Machine-learning estimates, not calculations

{"compound": "Cs2PtCl6(111) with a TaAs(101) overlayer", "method": "ML-r2SCAN+rVV10", "remark": "this method failed a lab check: work of separation", "work of separation [J/m²]": 0.4}
{"compound": "Fm-3m ThN(100) on P21/m Ir4Si5(001)", "method": "ML-r2SCAN+rVV10", "work of separation [J/m²]": 2.7}
{"compound": "Y2BiO2(001) with an AlB2(10-11) overlayer", "method": "ML-r2SCAN+rVV10", "work of separation [J/m²]": 2.3}
{"compound": "VNi3(112) with an InTe(111) overlayer", "method": "ML-r2SCAN+rVV10", "work of separation [J/m²]": 2.2}
{"compound": "TiSi2(111) [Fddd] with a FePt(001) overlayer", "method": "ML-r2SCAN+rVV10", "work of separation [J/m²]": 4.4}
{"compound": "Ag2MoO4(111) with a Co2AlSi2(0001) overlayer", "method": "ML-r2SCAN+rVV10", "remark": "this method failed a lab check: work of separation", "work of separation [J/m²]": 1.3}
{"compound": "film of Sn(100) on Sr2TiO4(001)", "method": "ML-r2SCAN+rVV10", "remark": "this method failed a lab check: a work of adhesion's change between two substrates", "work of separation [J/m²]": 0.7}
{"compound": "WC(10-10) with a Mn5Ge3(10-10) overlayer", "method": "ML-r2SCAN+rVV10", "work of separation [J/m²]": 3.2}
{"compound": "Cu2HgSiTe4(001) with a Ni3P(110) overlayer", "method": "ML-r2SCAN+rVV10", "remark": "this method failed a lab check: work of separation", "work of separation [J/m²]": 1.1}
{"compound": "Nb3Pt(110) with a Pd4Se(100) overlayer", "method": "ML-r2SCAN+rVV10", "work of separation [J/m²]": 4.9}
{"compound": "Cmcm InI(010) on Fd-3m C(110)", "method": "ML-r2SCAN+rVV10", "work of separation [J/m²]": 0.9}
{"compound": "CuAu(110) with a TiC(100) overlayer", "method": "ML-r2SCAN+rVV10", "work of separation [J/m²]": 2.2}
{"compound": "P63/mmc Ru(10-10) on Pnma Ca3SiO(100)", "method": "ML-r2SCAN+rVV10", "remark": "this method failed a lab check: work of separation", "work of separation [J/m²]": 2.3}
{"compound": "CuAlS2(110) with an AlSb(100) overlayer", "method": "ML-r2SCAN+rVV10", "work of separation [J/m²]": 0.8}
{"compound": "4H SiC(10-10) with a TbMg(110) overlayer", "method": "ML-r2SCAN+rVV10", "remark": "this method failed a lab check: work of separation", "work of separation [J/m²]": 3.2}
{"compound": "I41/amd WB(112) on F-43m ScAuSn(100)", "method": "ML-r2SCAN+rVV10", "remark": "this method failed a lab check: work of separation", "work of separation [J/m²]": 2.6}